Output of a DFT surrogate for materials that may not exist.

| formula | space group | theory | formation energy [eV per atom] |
|---|---|---|---|
| Rh$_3$Sn | No. 221 | ML-r²SCAN | -0.27 |